Surrogate-model predictions

w-AlN, complex of silver at an aluminum site and a N_i interstitial; surrogate HSE06; binding energy (positive if they attract) (Fermi level at mid-gap): 1.17 eV
zinc-blende GaSb (F-43m), Ca replacing a Ga atom beside C at a Sb site; estimated HSE06; binding energy (positive if they attract) (Fermi level at the conduction band's bottom): 0.31 eV
rutile SnO2, C on O's site next to Ca on Sn's site; ML-predicted HSE06; binding energy (attraction positive) for C_O(+6) + Ca_Sn(-2) → C_O–Ca_Sn(+4): 5.22 eV
h-BN (P63/mmc), interstitial C paired with the Cu_B substitutional defect at nearest-neighbour distance; ML-predicted HSE06; binding energy of the 0 complex: 3.36 eV
bixbyite In2O3 (Ia-3), As on O's site next to Mo on In's site; ML-HSE06; defect-pair binding energy for As_O(0) + Mo_In(+2) → As_O–Mo_In(+2): 1.77 eV
β-Si3N4, complex of Al in place of one Si atom and Lu at a Si site; ML-estimated HSE06; binding energy with pair and constituents neutral: 0.51 eV
litharge-type SnO, Be_Sn substitution paired with La replacing a Sn atom; ML-estimated HSE06; binding energy, neutral complex from neutral partners: 0.83 eV
monoclinic HfO2, La_Hf-Li_Hf pair; surrogate HSE06; association energy for La_Hf(-1) + Li_Hf(-1) → La_Hf–Li_Hf(-2): 0.87 eV
hafnon (HfSiO4), Si_Hf-Zr_Hf pair; estimated HSE06; charge-neutral pair binding energy: 0.03 eV
rock-salt MgO, Cl on O's site next to F on O's site; ML-estimated HSE06; binding energy with pair and constituents neutral: 0.47 eV
monoclinic ZrO2, substitutional Si on the Zr sublattice next to a N interstitial; surrogate HSE06; binding energy of the complex formed via Si_Zr(0) + N_i(+3) → Si_Zr–N_i(+3): 2.22 eV
zinc-blende SiGe, Fe-on-Si substitution directly beside B occupying one Si site, an ordered alloy; estimated HSE06; binding energy at E_F = the conduction band's bottom: 0.06 eV
β-Ga2O3 (C2/m), N at a site normally held by O next to Cu at a site normally held by Ga; ML-predicted HSE06; binding energy of the -2 complex: -0.14 eV
wurtzite GaN, As_N-F_N complex; ML-estimated HSE06; binding energy with pair and constituents neutral: 0.84 eV
HfZrO4 (Pc), interstitial H next to interstitial Li, an ordered alloy; estimated HSE06; fixed-charge binding energy for H_i(-1) + Li_i(+1) → H_i–Li_i(0): 0.4 eV
wurtzite ZnO, single Nb atom replacing Zn and S on the O sublattice on neighbouring sites; ML-estimated HSE06; pair binding energy at total charge +3: -0.11 eV